Approximate values from a learned model for real and hypothetical materials (not first-principles results)

Within ML-r²SCAN+rVV10, Bi2KCs2Cl9 (#150) is found to have a bulk modulus of 16 GPa.
Within ML-r2SCAN, YF3 (Cmcm) is found to have a bulk modulus of 112 GPa.
ReCrO4 (#12) was studied in ML-r2SCAN, where its bulk modulus equals 256 GPa.
Within ML-r2SCAN, Zn3Ta14S24 (P1) is found to have a bulk modulus of 97 GPa.
Pd2Au3Sn2 (C2/m) was studied in ML-r2SCAN, where its bulk modulus equals 121 GPa.
PuULi2N4 (#119) was studied in ML-r2SCAN, where its bulk modulus equals 122 GPa.
Within ML-PBEsol, Au8Pd4Cu12Ca9 (#71) is found to have a bulk modulus of 90 GPa.
Within ML-r2SCAN, Ag2CsP4 (#70) is found to have a bulk modulus of 45 GPa.
Within ML-r2SCAN, CsBa2Sr2Ca2H5S4 (I4/mmm) is found to have a bulk modulus of 37 GPa.
Within ML-r2SCAN, Cu2RhIn2Se5 (Cm) is found to have a bulk modulus of 67 GPa.
W4Tc4Cr3V3C4 (#139) was studied in ML-r2SCAN, where its bulk modulus equals 300 GPa.
Within ML-r2SCAN, SrAgCuGeTe4 (P31) is found to have a bulk modulus of 38 GPa.
Within ML-r2SCAN, TiFe3Li4As4 (#111) is found to have a bulk modulus of 59 GPa.
Ir2Sn3 (#125) was studied in ML-r2SCAN, where its bulk modulus equals 141 GPa.
Ta3LaO9 (#12) was studied in ML-r2SCAN, where its bulk modulus equals 195 GPa.
AuZrSr6Ca2 (#225) was studied in ML-r2SCAN, where its bulk modulus equals 19 GPa.
CoCr3Sb4 (#10) was studied in ML-r2SCAN, where its bulk modulus equals 81 GPa.
Within ML-r2SCAN, CsAlSi4Te4Se7 (P-4b2) is found to have a bulk modulus of 13 GPa.
Within ML-r²SCAN+rVV10, ZnCdInAs3 (#12) is found to have a bulk modulus of 56 GPa.
Within ML-r2SCAN, CdMg3O (#71) is found to have a bulk modulus of 66 GPa.
Ba6N3H2I (P-3m1) was studied in ML-r²SCAN+rVV10, where its bulk modulus equals 39 GPa.
LaNi2Ir (R-3m) was studied in ML-r2SCAN, where its bulk modulus equals 142 GPa.
C17H15N2O3P (#2) was studied in ML-r2SCAN, where its bulk modulus equals 11 GPa.
Within ML-PBEsol, Y3La2Li2Ge11 (#62) is found to have a bulk modulus of 72 GPa.